rhombohedral LaMo₂Ag₂Sn₂ in #166 | ML-DFT-r2SCAN | unscreened Drude plasma frequency ħω_p 2.75 eV
trigonal ZrV₂C₂Sb₂ in #164 | ML-DFT-r2SCAN | modulus of the electron spin polarization P(E_F) 2.9 %
rhombohedral TlV(SO₄)₂ in #148 | ML-r²SCAN shifted to the HSE06 gap+SOC | direct absorption edge (α = 1 μm⁻¹) 3.20 eV
W2MnAl9 in P4/mmm | ML-DFT-r2SCAN | spin polarization P of the electric current -8 %
trigonal BaOsMoO₆ in #149, at 300 K | ML-DFT-r2SCAN | 90% quantile of the κ_L-weighted phonon frequency distribution 177 cm^-1
Rb4LiTi8CrO20 in R3 | ML-HSE06, of the electrons alone, at long wavelengths | optical refractive index 1.96
tetragonal LiPtBi in #107 | ML-DFT-r2SCAN | electronic DOS g(E_F) 0.349 per eV per atom
La6SnSe5 in C2/m | ML-r²SCAN+rVV10 | imaginary part of the interband dielectric function at 1.5 eV 3.82